Neural-network predictions for materials that may not exist.

ML-r²SCAN+D3 run on a-Ga–As–Te–Se (7 at.% Ga, 56 at.% As, 4 at.% Te and 33 at.% Se) (remark: a learned potential made the glass) finished: predicted energy gap excluding band tails = 1.41 eV
ML-r²SCAN+rVV10 run on RbPrCdS3 (Cmcm) (remark: 4f levels left out) finished: predicted band gap E_g = 2.93 eV
ML-r2SCAN run on largely disordered Hf3Rh on amorphous HfSiO4 (remark: a learned potential made the glass) finished: ideal work of separation with unrelaxed surfaces = 3.30 J m⁻²
ML-r²SCAN+rVV10 with HSE06 band edges run on C2/c Y2SiO5(11-1) on I-42d AgAlSe2(101) finished: ΔE_v (Y2SiO5 relative to AgAlSe2) = -2.47 eV
ML-r²SCAN+rVV10 run on PtS2SeSi (C2/m), T/K = 300 finished: k_L (no isotope scattering) = 18.1 W m⁻¹ K⁻¹
ML-HSE06 run on Tm2Ti2Ge2O11 (Cmcm) (remark: 4f levels left out) finished: predicted band gap E_g = 4.60 eV
ML-r²SCAN+rVV10 with HSE06 band edges run on Rh(001) on ZnTiO3(0001) (ilmenite structure) finished: electron barrier height = 2.08 eV
ML-r2SCAN run on CuZn4Ga (I4/mcm) finished: plasma energy = 6.60 eV